Surrogate-model predictions

{"formula": "antiferrodistortive TiSrO3", "case": "N_O–La_Ti", "xc": "ML-hybrid DFT (HSE06)", "complex binding energy for La_Ti′ + N_O•• → (La_Ti–N_O)• (isolated defects minus complex) [eV]": 0.26}
{"formula": "zinc-blende GaAs", "sg": "F-43m", "case": "Zn on Ga's site next to interstitial As", "xc": "estimated hybrid DFT (HSE06)", "complex binding energy for Zn_Ga′ + As_i× → (Zn_Ga–As_i)′ (isolated defects minus complex) [eV]": 0.25}
{"formula": "wurtzite ZnO", "sg": "P63mc", "case": "Ga on Zn's site next to interstitial Zn", "xc": "ML-hybrid DFT (HSE06)", "complex binding energy for neutral pair from neutral constituents (isolated defects minus complex) [eV]": -0.55}
{"formula": "α-quartz SiO2", "case": "Fe_i–Ga_Si", "xc": "ML-predicted hybrid DFT (HSE06)", "complex binding energy for Ga_Si′ + Fe_i• → (Ga_Si–Fe_i)× (isolated defects minus complex) [eV]": 1.48}
{"formula": "monoclinic HfO2", "case": "Be_i–Zr_Hf", "xc": "estimated hybrid DFT (HSE06)", "complex binding energy for neutral pair from neutral constituents (isolated defects minus complex) [eV]": 0.11}
{"formula": "beta-Si3N4", "case": "Sn_Si–Ge_Si", "xc": "ML-estimated hybrid DFT (HSE06)", "complex binding energy for Ge_Si× + Sn_Si× → (Ge_Si–Sn_Si)× (isolated defects minus complex) [eV]": -0.09}
{"formula": "tetragonal SnO", "case": "Sc_Sn–Mn_Sn", "xc": "ML-hybrid DFT (HSE06)", "complex binding energy for Fermi energy at the valence band edge (isolated defects minus complex) [eV]": 0.04}
{"formula": "2H-MoS2", "sg": "P63/mmc", "case": "Na on Mo's site next to P on S's site", "xc": "estimated hybrid DFT (HSE06)", "complex binding energy for neutral pair from neutral constituents (isolated defects minus complex) [eV]": 1.22}
{"formula": "GaN", "case": "Hf_Ga–Hf_Ga", "xc": "ML-hybrid DFT (HSE06)", "complex binding energy for Hf_Ga• + Hf_Ga• + e⁻ → (Hf_Ga–Hf_Ga)• (isolated defects minus complex) [eV]": -0.17}
{"formula": "α-Al2O3", "sg": "R-3c, rhombohedral", "case": "K_i–Hf_Al", "xc": "ML-hybrid DFT (HSE06)", "complex binding energy for Fermi energy at the valence band edge (isolated defects minus complex) [eV]": -0.24}
{"formula": "AlN", "case": "Va_Al–La_Al", "xc": "ML-hybrid DFT (HSE06)", "complex binding energy for La_Al× + Va_Al× → (La_Al–Va_Al)× (isolated defects minus complex) [eV]": 1.04}
{"formula": "baddeleyite (ZrO2)", "case": "Co_i–Cl_O", "xc": "surrogate hybrid DFT (HSE06)", "complex binding energy for neutral pair from neutral constituents (isolated defects minus complex) [eV]": 0.55}
{"formula": "2H-WS2", "case": "Hf_W–Ge_W", "xc": "ML-predicted hybrid DFT (HSE06)", "complex binding energy for Ge_W′ + Hf_W′ → (Ge_W–Hf_W)′′ (isolated defects minus complex) [eV]": 0}
{"formula": "rhombohedral perovskite AlLaO3", "case": "Sr_Al–Na_La", "xc": "ML-estimated hybrid DFT (HSE06)", "complex binding energy for Na_La′ + Sr_Al• → (Na_La–Sr_Al)× (isolated defects minus complex) [eV]": 1.49}
{"formula": "Ge", "case": "Ta_Ge–P_Ge", "xc": "estimated hybrid DFT (HSE06)", "complex binding energy for P_Ge• + Ta_Ge• + 2 e⁻ → (P_Ge–Ta_Ge)× (isolated defects minus complex) [eV]": 0.37}
{"formula": "cuprite Cu2O", "case": "Mg_Cu–Li_Cu", "xc": "ML-predicted hybrid DFT (HSE06)", "complex binding energy for Fermi energy at the conduction band edge (isolated defects minus complex) [eV]": 0.06}
{"formula": "4H-SiC", "case": "Te_C–Ta_Si", "xc": "estimated hybrid DFT (HSE06)", "complex binding energy for Fermi energy at the valence band edge (isolated defects minus complex) [eV]": -0.42}
{"formula": "monoclinic Ga2O3", "case": "Va_Ga–Li_Ga", "xc": "ML-predicted hybrid DFT (HSE06)", "complex binding energy for Li_Ga′′ + Va_Ga′′ → (Li_Ga–Va_Ga)′′′′ (isolated defects minus complex) [eV]": -0.81}
{"formula": "hexagonal La2O3", "case": "Zn_La–Be_La", "xc": "ML-predicted hybrid DFT (HSE06)", "complex binding energy for Be_La• + Zn_La′ → (Be_La–Zn_La)× (isolated defects minus complex) [eV]": 0.82}
{"formula": "HfSiO4", "sg": "I41/amd", "case": "Sr on Si's site next to a vacancy of Si", "xc": "estimated hybrid DFT (HSE06)", "complex binding energy for Sr_Si′ + Va_Si× → (Sr_Si–Va_Si)′ (isolated defects minus complex) [eV]": 2.38}
{"formula": "AlAs", "case": "Va_As–Ga_Al", "xc": "ML-hybrid DFT (HSE06)", "complex binding energy for neutral pair from neutral constituents (isolated defects minus complex) [eV]": 0.55}
{"formula": "2H-WSe2", "case": "O_Se–Al_W", "xc": "ML-predicted hybrid DFT (HSE06)", "complex binding energy for Al_W′′ + O_Se× → (Al_W–O_Se)′′ (isolated defects minus complex) [eV]": 0.4}
{"formula": "α-CaF2", "case": "Ga_F–C_F", "xc": "ML-predicted hybrid DFT (HSE06)", "complex binding energy for neutral pair from neutral constituents (isolated defects minus complex) [eV]": 4}
{"formula": "diamond cubic Si", "sg": "Fd-3m", "case": "In on Si's site next to Sr on Si's site", "xc": "estimated hybrid DFT (HSE06)", "complex binding energy for In_Si× + Sr_Si• → (In_Si–Sr_Si)• (isolated defects minus complex) [eV]": 1.67}